Estimated by a model fitted to DFT

rock-salt MgO, Nb on Mg's site next to Y on Mg's site by ML-estimated HSE06 → binding energy of the pair in charge state +3 -0.75 eV
wurtzite GaN, nearest-neighbor pair of an extra, interstitial Li atom and a Ta atom occupying a Ga site by estimated HSE06 → binding energy (positive if they attract) (Ta_Ga(0) + Li_i(+1) → Ta_Ga–Li_i(+1)) 0.28 eV
bulk hexagonal BN, Cl_N-Ti_B complex by ML-HSE06 → binding energy associated with Cl_N(0) + Ti_B(0) → Cl_N–Ti_B(0) 2.02 eV
alpha-CaF2, first-neighbour pair formed by C at a site normally held by F and the P-on-Ca substitution by surrogate HSE06 → fixed-charge binding energy for C_F(-2) + P_Ca(-2) → C_F–P_Ca(-4) 1.21 eV
m-HfO2, complex of an arsenic atom occupying an oxygen site and indium on the hafnium site by ML-predicted HSE06 → association energy for As_O(0) + In_Hf(-1) → As_O–In_Hf(-1) 0.48 eV
cubic BAs in F-43m, complex of a Mg atom occupying a B site and W in place of one B atom by estimated HSE06 → Fermi-level-dependent binding energy at the conduction band's bottom 0.15 eV
Cu2O in Pn-3m, N_O substitutional defect and a single Zr atom replacing Cu on neighbouring sites by ML-estimated HSE06 → pair binding energy at total charge 0 0.95 eV
2H-WS2, Sn at a W site beside C in place of one S atom by ML-HSE06 → binding energy for all-neutral constituents 0.23 eV
alpha-SnO in P4/nmm, 1NN complex of a single Br atom replacing O with the Ga_Sn substitutional defect by ML-estimated HSE06 → binding energy (attraction positive) for Br_O(+1) + Ga_Sn(0) → Br_O–Ga_Sn(+1) 0.37 eV
zinc-blende ZnSe in F-43m, nearest-neighbor pair of a Mo_Zn substitution and In replacing a Zn atom by ML-predicted HSE06 → binding energy for In_Zn(+1) + Mo_Zn(+2) → In_Zn–Mo_Zn(+3) -0.6 eV
β-Ga2O3 in C2/m, Cr interstitial beside Na in place of one Ga atom by ML-predicted HSE06 → reaction energy gain for Na_Ga(-2) + Cr_i(+2) → Na_Ga–Cr_i(0) 2.3 eV
In0.5Ga0.5As, with In and Ga in alternate (001) planes (the real alloy is mostly random), P_As-Te_As complex by estimated HSE06 → charge-neutral pair binding energy 0.01 eV
zinc-blende InP in F-43m, interstitial Ni next to C at a site normally held by In by estimated HSE06 → reaction energy gain for C_In(+1) + Ni_i(+1) → C_In–Ni_i(+2) 0.22 eV
θ-Al2O3, O vacancy paired with the Se_O substitutional defect at nearest-neighbour distance by surrogate HSE06 → binding energy of the +2 complex 0.86 eV
4H-SiC in P63mc, single S atom replacing Si as a nearest neighbour of the P_C substitutional defect by ML-predicted HSE06 → neutral complex dissociation energy 1.12 eV
hexagonal La2O3, complex of an extra, interstitial Cr atom and an O interstitial by ML-estimated HSE06 → binding energy (positive if they attract) (Cr_i(+2) + O_i(-2) → Cr_i–O_i(0)) 1.16 eV